Output of a DFT surrogate (not simulated directly):

With ML-r²SCAN, we obtain for Ta/C site exchange in Sc₅TaC₄ (space group No. 12) (charge: 0) an antisite pair formation energy (nearby sites) of 6.8 eV.

Calculations on AlPS4 (space group C2/m) with ML-r2SCAN+rVV10 yield an isotopically pure average lattice thermal conductivity at 300 K (r2SCAN, BTE) of 7 W/mK.

With ML-r2SCAN+rVV10, we obtain for P4/nmm HfSiS(001) on a P6₃/mmc Tl(0001) substrate (remark: this method failed a lab check) a work of separation of 0.6 J/m².

With ML-r²SCAN, we obtain for Sc₃HfO₄ (space group No. 65) a bulk modulus of 193 GPa.

Calculations on LaAlN₂ (space group No. 15) with ML-HSE06 yield an ε(0) of 30.

Calculations on V_In in In₂Ti₂O₇ (space group No. 12) with ML-HSE06 (remark: further charges may be stable) yield a transition level ε(+1/0) measured from the VBM of 1.7 eV.

With ML-RPBE, we obtain for the ScSb₂ (100) surface (space group No. 62) a N adsorption energy (RPBE) of 0.1 eV.

Calculations on the CaZn₆Si₂ (101) surface (space group No. 123) with ML-r²SCAN yield a WF of 3.7 eV.

With an ML model of a dielectric-dependent hybrid+SOC, we obtain for a β-In₀.₅Ga₁.₅O₃/β-Al₁.₅In₀.₂₅Ga₀.₂₅O₃ heterostructure grown on β-AlGaO₃(010) (remark: this method failed a lab check) a band offset VBM(β-In₀.₅Ga₁.₅O₃) − VBM(β-Al₁.₅In₀.₂₅Ga₀.₂₅O₃) of 0.3 eV.

Calculations on an Al₀.₁₈₇₅Ga₀.₈₁₂₅P₀.₂₅Sb₀.₇₅/In₀.₇₅Al₀.₂₅As₀.₅₆₂₅Sb₀.₄₃₇₅ heterostructure grown on GaSb(001) with ML-HSE06+SOC (remark: this method failed a lab check) yield a band offset CBM(In₀.₇₅Al₀.₂₅As₀.₅₆₂₅Sb₀.₄₃₇₅) − CBM(Al₀.₁₈₇₅Ga₀.₈₁₂₅P₀.₂₅Sb₀.₇₅) of -0.3 eV.

Calculations on RbAg₂AsSe₄ (space group No. 121) with ML-r2SCAN+rVV10 yield an estimated band gap of 0.2 eV.

With ML-HSE06, we obtain for the Rb₂TiW₃O₁₂ (101̄4) surface (space group No. 166) (from the bulk band edges) an E_vac − E_VBM of 7.8 eV.

Calculations on O vacancy in Ca5Al4B6Ir5O30 (space group Cmm2) with ML-r2SCAN with HSE06 band edges (remark: further charges may be stable) yield a transition level ε(+1/0) measured from the VBM of 1.0 eV.

With ML-r²SCAN, we obtain for an amorphous SiO₂–HfO₂ dielectric stack incorporating a layer of Ho–Rb–O with cation fractions of 75% Ho and 25% Rb (remark: a learned potential made the glass; this method failed a lab check; the HfO2 is largely crystalline) a threshold voltage shift ΔVth of -0.76 V.

With ML-r²SCAN, we obtain for YRh2Pt5Al4 (space group I4/mmm) a bare plasma frequency ωpl of 4.0 eV.

With ML-r²SCAN, we obtain for the (11-1) surface of Li2AgHgF8 (space group P-1) (from the bulk band edges) an E_vac − E_VBM of 8.6 eV.